Estimated by a model fitted to DFT

## monoclinic ZrO2, 0 state of Cu_int
ML-r2SCAN results
migration barrier: 1.82 eV

## SiC (P63mc), vacancy-mediated Ta diffusion, 4H, on C's site, paired with a vacancy of C, charge +1
ML-estimated HSE06 results
energy barrier for diffusion (excluding formation): 5.39 eV

## Si2N2O (Cmc21), W migration by the interstitial mechanism, orthorhombic, charge +3
ML-r2SCAN results
diffusion barrier: 1.12 eV

## zinc-blende GaAs, interstitially diffusing Co in the 0 charge state
surrogate r2SCAN results
activation energy for migration: 0.34 eV

## GeO2 (P42/mnm), W atom at an interstitial site in the +2 charge state, rutile
surrogate HSE06 results
kinetic barrier to long-range diffusion: 2.08 eV

## ZnTe, +1 state of Pd atom at an interstitial site, zinc-blende
ML-HSE06 results
kinetic barrier to long-range diffusion: 0.28 eV

## Y3Al5O12 (Ia-3d), Ta migration by the interstitial mechanism, garnet, charge +1
ML-predicted r2SCAN results
diffusion barrier: 1.27 eV

## ZnSe (F-43m), Ge on Zn moving with a neighbouring V_Zn in the -2 charge state, zinc-blende
estimated HSE06 results
rate-limiting migration barrier: 1.65 eV

## AlN, Hf atom at an interstitial site, q = +4, wurtzite
surrogate r2SCAN results
long-range migration barrier: 1.93 eV